# A fitted model's guesses for possibly hypothetical materials

At the ML-DFT (r2SCAN) level, magnesium phosphide (P4₂/nmc) shows a CBM effective mass of 0.4 m₀. At the ML-r²SCAN+U level, Sr₂CaV₃PCO₁₁ (P2₁) shows a CBM effective mass of 13 m₀. At the ML-r²SCAN+U+rVV10 level, BiIn₂CrO₆ (Pmmn) shows a CBM effective mass of 0.7 m₀. According to ML-r²SCAN+rVV10, F₇H₅N₃O₆ (P-1) has a CBM effective mass of 17 m₀.